MgRh on GaN(000-1); ML-r²SCAN; interface energy 1.50 J/m^2
Ti2AlC on top of In2AsP(110); ML-r²SCAN; interface energy -0.31 J/m^2
VRh3 on top of ZnO(000-1); ML-r²SCAN; interface energy 1.15 J/m^2
PdIn on ZnO(000-1); ML-r²SCAN; interface energy 1.12 J/m^2
ErBi on O-terminated diamond(001); ML-r²SCAN; interface energy -4.50 J/m^2
Ni2Ge on top of diamond(100); ML-r²SCAN; interface energy 3.91 J/m^2
ZrPd2 on top of BP(110); ML-r²SCAN; interface energy 1.22 J/m^2
Pt on top of InAlAs2(001); ML-r²SCAN; interface energy -1.08 J/m^2
Y3Si5 on top of AlGaAs2(110); ML-r²SCAN; interface energy -0.02 J/m^2
NiAl on top of CdZnTe2(001); ML-r²SCAN; interface energy 1.31 J/m^2
PtGe2 on top of AlN(10-10); ML-r²SCAN; interface energy 1.94 J/m^2
Zr2Pd on top of GaSb(100); ML-r²SCAN; interface energy -0.06 J/m^2
MoRh3 on top of CdTe(110); ML-r²SCAN; interface energy 1.15 J/m^2
Y5Si3 on top of ZnO(10-10); ML-r²SCAN; interface energy -3.86 J/m^2
TiPdGe on top of c-BN(001); ML-r²SCAN; interface energy 3.28 J/m^2
Zr on 3C-SiC(110); ML-r²SCAN; interface energy 0.51 J/m^2